Approximate values from a learned model for possibly hypothetical materials

When BaCu2GeSeS3 (P1, No. 1) is calculated with ML-DFT (r2SCAN), the bulk modulus B is 39.1 GPa.

We ran ML-r2SCAN+rVV10 with HSE06 band edges on the tetragonal CuAlS2 (110)/hexagonal InN (11-20) heterojunction and found that its VBM of CuAlS2 relative to InN is 0.33 eV.

When Sn migration by the interstitial mechanism in Ca10Mg5Zn6Sn3 (I4/mcm) (path: the easiest) is calculated with ML-r2SCAN on a learned potential's paths, the activation barrier for hopping is 0.77 eV.

When amorphous Hf0.72La0.28O0.854N0.671 is calculated with ML-r2SCAN with HSE06's shift (remark: a learned potential made the glass; this method failed a lab check), the predicted Tauc bandgap E_g is 3.29 eV.

When the InGaAs (12.5% In)/In0.4375Ga0.5625As0.75Sb0.25 heterojunction (substrate: InP(001)) is calculated with ML-HSE06 + spin-orbit coupling (remark: this method failed a lab check), the CBM of In0.4375Ga0.5625As0.75Sb0.25 relative to In0.125Ga0.875As is -0.02 eV.

When CuTeI2 (P21/m, No. 11) is calculated with ML-r2SCAN+rVV10, the predicted E_g is 0.41 eV.

We ran ML-r2SCAN+rVV10 on tetragonal NbTe4 (100) deposited on trigonal GeO2 (10-10) (remark: this method failed a lab check) and found that its work of separation (WoS) is 0.86 J/m^2.

When Y-site Nb (Nb_Y) in Cs3Y(PO4)2 (P21, No. 4) is calculated with ML-r2SCAN with HSE06 band edges (remark: further charges may be stable), the transition level ε(0/-) measured from the VBM is 5.55 eV.

When SiO2/HfO2 (amorphous, oxide dipole layer with Tl/Mo = 75/25) is calculated with ML-DFT (r2SCAN) (remark: a learned potential made the glass; this method failed a lab check; the HfO2 is largely crystalline), the Vth change is -1.003 V.

When La (001) deposited on scheelite-structured CaWO4 (001) is calculated with ML-r2SCAN+rVV10 with HSE06 band edges, the n-SBH is 0.78 eV.

We ran ML-hybrid DFT (HSE06) on LaNd2Eu4Am2O15 (P4/mmm, No. 123) (remark: 4f levels left out) and found that its predicted E_g is 0.08 eV.

We ran ML-PBEsol+U on Ba3ZnIrO6 (C2/c) and found that its optical dielectric constant is 6.13.